Estimated by a model fitted to DFT

| formula | theory | remark | result |
|---|---|---|---|
| I-4 ZnIn<sub>2</sub>Se<sub>4</sub>(100) on a Fd-3m CoAl<sub>2</sub>O<sub>4</sub>(100) substrate | estimated r2SCAN+rVV10 | - | work of interfacial separation 1.35 J m-2 |
| Cmcm ScGe<sub>2</sub>(021) on a P4mm BaTiO<sub>3</sub>(100) substrate | estimated r2SCAN+rVV10 | this method failed a lab check: work of separation | work of interfacial separation 1.39 J m-2 |
| P63/mmc Os(10-10) on Pm-3m ThRh3(100) | estimated r2SCAN+rVV10 | - | work of interfacial separation 5.16 J m-2 |
| Ir(111)/Ca-terminated CaTiO<sub>3</sub>(010) | estimated r2SCAN+rVV10 | this method failed a lab check: a work of adhesion's change between two substrates | work of separation (WoS) 1.22 J m-2 |
| P-3m1 Sb2Te(0001) on Fm-3m NdTe(100) | estimated r2SCAN+rVV10 | - | work of interfacial separation 0.72 J m-2 |
| Pnma Ni2Si(100) on I4/mmm SrO2(001) | estimated r2SCAN+rVV10 | this method failed a lab check: work of separation | work of interfacial separation 2.68 J m-2 |
| P6<sub>3</sub>/mcm Zr<sub>5</sub>Si<sub>3</sub>(0001) on a P6<sub>3</sub>mc AlN(10-10) substrate | estimated r2SCAN+rVV10 | this method failed a lab check: work of separation | work of interfacial separation 2.4 J m-2 |
| K₂PtCl₄ (201) on top of InGaAs₂ (100) [zincblende (110)] | estimated r2SCAN+rVV10 | - | work of interfacial separation 0.28 J m-2 |
| I-42m Cu2CdGeTe4(001) on I4/mmm Sr3Ti2O7(001) | estimated r2SCAN+rVV10 | - | work of interfacial separation 0.58 J m-2 |
| Pnma SnSe(100) on a P-3m1 CaZn<sub>2</sub>As<sub>2</sub>(0001) substrate | estimated r2SCAN+rVV10 | - | work of interfacial separation 0.52 J m-2 |
| P63/mmc Mg(10-11) on Fm-3m NiO(100) | estimated r2SCAN+rVV10 | this method failed a lab check: work of separation | work of interfacial separation 0.89 J m-2 |
| I4/m Zr<sub>5</sub>Te<sub>4</sub>(100) on a R-3c LaAlO<sub>3</sub>(10-14) substrate | estimated r2SCAN+rVV10 | this method failed a lab check: work of separation | work of interfacial separation 0.74 J m-2 |
| R-3c GaF3(01-12) on Fm-3m RbI(110) | estimated r2SCAN+rVV10 | - | work of interfacial separation 0.45 J m-2 |
| Pm-3m YbPd(110) on a P-3m1 SiTe<sub>2</sub>(0001) substrate | estimated r2SCAN+rVV10 | - | work of interfacial separation 1.82 J m-2 |
| Fm-3m Th(100) on a P-6m2 WN(10-10) substrate | estimated r2SCAN+rVV10 | - | work of interfacial separation 3.06 J m-2 |
| C2/m TaTe2(20-1) on Pm-3m SrTl(111) | estimated r2SCAN+rVV10 | - | work of interfacial separation 1.15 J m-2 |
| Pbca HfO2(010) on R-3c CaCO3(10-14) | estimated r2SCAN+rVV10 | - | work of interfacial separation 1.33 J m-2 |
| Pnma Co<sub>2</sub>Si(100) on a P6<sub>3</sub>/mmc V<sub>2</sub>GaC(0001) substrate | estimated r2SCAN+rVV10 | - | work of interfacial separation 5.3 J m-2 |
| Pm-3m TiIr<sub>3</sub>(111) on a Pm-3m HoTl(110) substrate | estimated r2SCAN+rVV10 | - | work of interfacial separation 3.47 J m-2 |
| Fm-3m Pd(100) on Pm-3m TbHg(111) | estimated r2SCAN+rVV10 | - | work of interfacial separation 3.94 J m-2 |
| Cmcm ZrGe<sub>2</sub>(010) on a Pnma NaMgF<sub>3</sub>(101) substrate | estimated r2SCAN+rVV10 | this method failed a lab check: work of separation | work of interfacial separation 1.08 J m-2 |
| P4<sub>2</sub>/mnm GeO<sub>2</sub>(110) on a F-43m CdSe(110) substrate | estimated r2SCAN+rVV10 | - | work of interfacial separation 0.86 J m-2 |
| Fm-3m Pt(110) on a Fd-3m ScNi<sub>2</sub>(110) substrate | estimated r2SCAN+rVV10 | - | work of interfacial separation 5.55 J m-2 |
| Pm-3m NiAl(110) on an I4/m Ti<sub>5</sub>Te<sub>4</sub>(110) substrate | estimated r2SCAN+rVV10 | - | work of interfacial separation 1.09 J m-2 |